Values estimated by a neural network for materials that may not exist (not first-principles results).

We ran ML-r2SCAN on a (301)-oriented surface of SrAl2Ge2 (I4/mmm) and found that its E_surf is 0.60 J m⁻².

When the Sr0.5Ca0.5SnO3–K0.5Ag0.5NbO3 heterointerface grown on NaNbO3(001) is calculated with an ML model of a dielectric-dependent hybrid + SOC (remark: this method failed a lab check), the barrier height for holes going from Sr0.5Ca0.5SnO3 to K0.5Ag0.5NbO3 is -1.25 eV.

We ran ML-r²SCAN+rVV10 with HSE06 band edges on the P63mc ZnS(10-10) [4H polytype]/Fd-3m Ge(110) interface, lattice match 2 and found that its barrier height for holes going from ZnS to Ge is -2.02 eV.

When the Ru_Mg defect in La2MgSnO6 (R-3) is calculated with ML-HSE06 (remark: further charges may be stable), the charge-state transition level (+/0) referenced to the VBM is 3.47 eV.

When Y2Sc2Hg2O (I4/mmm) is calculated with ML-r2SCAN, the estimated band gap Eg is 0.00 eV.

When amorphous Ti58Si42 oxynitride with 8% N is calculated with an ML model of a learned potential, the mass per unit volume is 3.28 g/cm3.

We ran ML-DD-r²SCANH with spin-orbit coupling on AcAlNpO6 (P312) and found that its estimated band gap Eg is 4.51 eV.

When ZrS (C2/m) is calculated with ML-r²SCAN+rVV10, the estimated band gap Eg is 0.00 eV.

We ran ML-r²SCAN+rVV10 with HSE06 band edges on Cmcm TiSi2(001) deposited on I-42m Cu2WS4(001) (remark: this method failed a lab check) and found that its electron Schottky barrier is 0.58 eV.

We ran ML-r2SCAN on Si and Au on each other's sites in AuSiAs (C2) (charge: 0) and found that its ΔE for site exchange of a nearby atom pair is 1.63 eV.

We ran ML-r2SCAN on amorphous Se53Ti24Al23 oxide (remark: a learned potential made the glass) and found that its formation energy E_f is -2.20 eV atom⁻¹.

When amorphous Si5Te62Sb33 is calculated with ML-r²SCAN with HSE06's shift (remark: a learned potential made the glass; this method failed a lab check), the estimated Eg (Tauc) is 0.67 eV.

When one strontium and one phosphorus atom with their lattice sites swapped in SrP2F8 (C2/m) (charge: 0) is calculated with ML-r²SCAN+rVV10, the ΔE for site exchange of a nearby atom pair is 2.59 eV.

When the Ni_i defect in rhombohedral ErOF is calculated with an ML model of the study of a defect (r²SCAN, against HSE06's band edges) (remark: further charges may be stable), the defect formation enthalpy at mid-gap EF under the growth conditions most favourable to the defect is 3.37 eV.

We ran ML-r²SCAN+rVV10 on amorphous Si0.49Al0.39Y0.12O1.425N0.213 (remark: a learned potential made the glass) and found that its ΔEf is -2.88 eV atom⁻¹.

We ran ML-HSE06 on Cd3LaO4 (Pmn21) and found that its formation energy from the elements is -1.67 eV atom⁻¹.

We ran ML-r²SCAN+rVV10 on CsTlO (C2/m) (at 300 kelvin) and found that its isotopically pure lattice thermal conductivity is 1.42 W m⁻¹ K⁻¹.

When LiTi4TlGe4O16 (C2/m) is calculated with ML-r2SCAN, the estimated band gap Eg is 2.22 eV.

We ran ML-r²SCAN+rVV10 on P21/c MoO2(100) on Fd-3m MgSc2S4(110), fit 2 (remark: this method failed a lab check) and found that its separation work is 0.96 J m⁻².

When Tl(0001)/MgF2(110) is calculated with ML-r²SCAN+rVV10 (remark: this method failed a lab check), the ideal work of separation (W_sep) is 0.36 J m⁻².

When RuCuGe6 (Cmmm) is calculated with ML-r2SCAN, the shear elastic modulus is 45.9 GPa.

We ran ML-r²SCAN+rVV10 with HSE06 band edges on the I4/mmm Ba2PbO4(001)/Pnnm FeSe2(001) interface and found that its barrier height for holes going from Ba2PbO4 to FeSe2 is -1.67 eV.

We ran ML-HSE06 on the I_Se defect in CdZnSe2 (Pmn21) (remark: further charges may be stable) and found that its charge-state transition level (0/-) referenced to the VBM is 2.16 eV.

When a (100)-oriented surface of MgNiGeO4 (Pnma) is calculated with ML-r2SCAN, the energy of adsorption of CO (r²SCAN meta-GGA) is -0.56 eV.